Estimates for ideal, clean interfaces

Formula	Theory	Remark	Work of separation W_sep [J/m2]
R-3m CuGaO2(01-12) on Fd-3m ZnGa2O4(100)	estimated r2SCAN+rVV10	-	1.73
hexagonal Nb3Te4(10-10) on top of cubic KCl(110)	estimated r2SCAN+rVV10	this method failed a lab check: work of separation	0.5
Fm-3m Rh(100) on Pm-3m TiRu(100)	estimated r2SCAN+rVV10	-	6.04
I41/amd TbAsO4(100) on Fm-3m Rb2SnCl6(111)	estimated r2SCAN+rVV10	-	0.49
C15 YRh2(110) on top of rock-salt MgO(100)	estimated r2SCAN+rVV10	this method failed a lab check: work of separation	1.18
Fm-3m Al(111) on Fd-3m LiGa(111)	estimated r2SCAN+rVV10	-	1.03
bcc Cr(111) on top of β-BaB2O4(11-20)	estimated r2SCAN+rVV10	this method failed a lab check: work of separation	1.06
hexagonal Nb2GaC(0001) on top of cubic TiC(100)	estimated r2SCAN+rVV10	-	4.17
orthorhombic SrSi6N8(010) on top of orthorhombic InSbS3(001)	estimated r2SCAN+rVV10	-	0.67
R-3m Ti5Al2C3(0001) on Pm-3m LaB6(111)	estimated r2SCAN+rVV10	-	3.83
hexagonal ScB2(11-20) on top of antifluorite K2S(110)	estimated r2SCAN+rVV10	this method failed a lab check: work of separation	1.19
trigonal TiSe2(0001) on top of InSe(0001) [P63/mmc]	estimated r2SCAN+rVV10	this method failed a lab check: work of separation	0.27